Values estimated by a neural network for possibly hypothetical materials (not first-principles results)

1. Al2SbP(001) surface in I-42d, No. 122, from the bulk band edges: ML-HSE06 E_vac − E_VBM 5.81 eV